According to ML-HSE06 on a learned potential's paths, interstitial magnesium diffusion in MgIn2Te4 (I-4, No. 82) (ion charge: 2, path: the easiest) has an activation energy for migration of 0.95 eV.
At the ML-r2SCAN on a learned potential's paths level, S migration by the vacancy mechanism in Bi6O8S (R-3m) (charge: 2, path: the easiest) shows an activation energy for migration of 1.67 eV.
According to ML-r2SCAN on a learned potential's paths, oxygen vacancy migration in LaSnOS2 (P4/nmm, No. 129) (path: the easiest) has an activation energy for migration of 0.85 eV.
At the ML-HSE06 on a learned potential's paths level, interstitial selenium diffusion in MgHgSeS (P-1, No. 2) (path: the easiest) shows an activation energy for migration of 0.45 eV.
According to ML-HSE06 on a learned potential's paths, interstitial oxygen diffusion in Co3AlO6 (R3, No. 146) (ion charge: -2, path: the easiest) has an activation energy for migration of 1.15 eV.
According to ML-r2SCAN on a learned potential's paths, silver vacancy migration in Ag2MnSiS4 (Pmn21, No. 31) (ion charge: 1, path: the easiest) has an activation energy for migration of 0.41 eV.
At the ML-HSE06 on a learned potential's paths level, O migration by the vacancy mechanism in Sr2Zr7O16 (R-3) (charge: -2, path: the easiest) shows an activation energy for migration of 0.90 eV.
At the ML-r2SCAN on a learned potential's paths level, calcium vacancy migration in CaPd (P4/mmm, No. 123) (path: the easiest) shows an activation energy for migration of 0.51 eV.